{"compound": "HfSn/Si (110) interface, with interfacial Be", "method": "ML-r2SCAN with HSE06 band edges", "remark": "this method failed a lab check", "Schottky barrier to the conduction band [eV]": 0.36}
{"compound": "amorphous ScLaSiON (21.5 at.% Sc, 11.6 at.% La, 8.3 at.% Si, 43.4 at.% O and 15.2 at.% N)", "method": "an ML model of a learned potential", "density [g/cm^3]": 4.54}
{"compound": "Sr3Sc4O10", "space_group": "No. 139", "method": "ML-r2SCAN+U", "bulk modulus K [GPa]": 146}
{"compound": "hexagonal WC (10-11) on a cubic CdTe (111)B substrate", "method": "ML-r2SCAN+rVV10 with HSE06 band edges", "remark": "this method failed a lab check", "Schottky barrier to the conduction band [eV]": 0.35}
{"compound": "Cu2SbTe2", "space_group": "Pnma", "method": "ML-HSE06", "estimated Eg [eV]": 0.09}
{"compound": "In0.4375Ga0.5625As/In0.3125Al0.375Ga0.3125As on GaAs(001)", "method": "ML-HSE06+SOC", "remark": "this method failed a lab check", "conduction band offset of In0.3125Al0.375Ga0.3125As with respect to In0.4375Ga0.5625As [eV]": 0.42}
{"compound": "stack of two BaPSe3 monolayers", "method": "ML-r2SCAN+rVV10", "remark": "this method failed a lab check", "interfacial work of separation [J/m2]": 0.252}
{"compound": "NbY2RbS4", "space_group": "No. 146", "system": "Ca-for-Y substitution", "method": "ML-r2SCAN+rVV10 with HSE06 band edges", "remark": "further charges may be stable", "acceptor level (−/0) above Ev [eV]": 0.15}
{"compound": "NpLi2O4", "space_group": "No. 62", "system": "at 300 K", "method": "ML-r2SCAN", "κL (isotopically pure) [W m⁻¹ K⁻¹]": 3.8}
{"compound": "Ag2Ca7LiO10 (0 0 1)", "space_group": "No. 5", "method": "ML-r2SCAN", "surface formation energy [J/m2]": 0.92}
{"compound": "Ag2SbS2", "space_group": "No. 7", "method": "ML-r2SCAN", "electron effective mass [mₑ]": 0.54}
{"compound": "RaFe2Ge2Bi2Se10", "space_group": "No. 164", "method": "ML-r2SCAN", "estimated Eg [eV]": 0.37}
{"compound": "Pt4Y2Tm3", "space_group": "No. 14", "system": "single Y ↔ Pt site swap, charge: 0", "method": "ML-r2SCAN", "swap energy ΔE_swap for two nearby atoms [eV]": 2.99}
{"compound": "Au2LaO4", "space_group": "No. 88", "system": "neutral Au vacancy, Au-rich", "method": "ML-r2SCAN", "E_f [eV]": 2.26}
{"compound": "P21/m ZrSe3(001) on Pnma Ca3AsN(100)", "method": "ML-r2SCAN+rVV10 with HSE06 band edges", "valence band offset of ZrSe3 with respect to Ca3AsN [eV]": -0.62}
{"compound": "LiBrO3 (1 1 0)", "space_group": "No. 33", "system": "from the bulk band edges", "method": "ML-r2SCAN", "ionization potential (IP) [eV]": 7.54}
{"compound": "Na4InAs3S8", "space_group": "C2/c", "system": "As on Na's site", "method": "ML-HSE06", "remark": "further charges may be stable", "donor level (0/+) above Ev [eV]": 1.38}
{"compound": "InAlAs (In fraction 0.625)/InGaSb (In fraction 0.125) heterostructure on a (001) InP substrate", "method": "ML-HSE06+SOC", "remark": "this method failed a lab check", "conduction band offset of In0.125Ga0.875Sb with respect to In0.625Al0.375As [eV]": 0.43}
{"compound": "P63/mmc NbSe2(0001) on I-42d ZnSnP2(101)", "method": "ML-r2SCAN+rVV10 with HSE06 band edges", "remark": "this method failed a lab check", "Schottky barrier to the conduction band [eV]": 1.18}
{"compound": "GaAs0.1875Sb0.8125/AlAs0.1875P0.0625Sb0.75 on GaSb(001)", "method": "ML-HSE06+SOC", "remark": "this method failed a lab check", "valence band offset of GaAs0.1875Sb0.8125 with respect to AlAs0.1875P0.0625Sb0.75 [eV]": 0.50}
{"compound": "TaO2(OH)·3H2O", "space_group": "P-1", "method": "ML-r2SCAN+rVV10", "E_f [eV per atom]": -1.54}
{"compound": "amorphous As3Se", "method": "ML-r2SCAN+D3", "remark": "a learned potential made the glass", "estimated gap without tail states [eV]": 1.39}
{"compound": "RuNa4H6", "space_group": "No. 167", "system": "neutral Na vacancy, Na-rich", "method": "ML-r2SCAN+rVV10", "E_f [eV]": 1.83}
{"compound": "antifluorite Rh2P (111)/tetragonal ZrO2 (100)", "method": "ML-r2SCAN+rVV10", "remark": "this method failed a lab check", "separation work [J/m2]": 1.38}
{"compound": "TlInB2O6 (10-14)", "space_group": "No. 148", "method": "ML-r2SCAN+rVV10", "ionization potential (IP) [eV]": 7.07}
{"compound": "GaAs/MgSe heterostructure on a (001) InP substrate", "method": "ML-HSE06+SOC", "remark": "this method failed a lab check", "valence band offset of GaAs with respect to MgSe [eV]": 1.96}
{"compound": "fcc Pt (110) on a hexagonal MoTe2 (0001) substrate", "method": "ML-r2SCAN+rVV10 with HSE06 band edges", "remark": "this method failed a lab check", "Schottky barrier to the conduction band [eV]": 0.52}
{"compound": "PrOF", "space_group": "No. 129", "method": "ML-r2SCAN+rVV10", "E_f [eV per atom]": -3.91}
{"compound": "cubic Co2MnGa (110)/tetragonal InGaP2 (100) [zincblende (110)]", "method": "ML-r2SCAN+rVV10", "remark": "this method failed a lab check", "separation work [J/m2]": 2.59}
{"compound": "stack of two KF(Br2O)2 monolayers", "method": "ML-r2SCAN+rVV10", "remark": "this method failed a lab check", "interfacial work of separation [J/m2]": 0.260}
{"compound": "ordered Cd0.8Zn0.2S", "space_group": "No. 160", "system": "Li-for-Cd substitution, in the growth that favours it most", "method": "ML-r2SCAN with HSE06 band edges", "remark": "further charges may be stable", "defect formation energy E^f for a mid-gap Fermi level [eV]": 0.23}
{"compound": "InZrSbO6", "space_group": "P21/c", "system": "(11-1) surface", "method": "ML-r2SCAN", "adsorption energy E_ads of H at the r2SCAN level [eV]": -0.87}